Zn5O4 (I4/m), pair of O_Zn and Zn_O antisite defects, charge: 0 by ML-r2SCAN → close anti-site pair energy 4.15 eV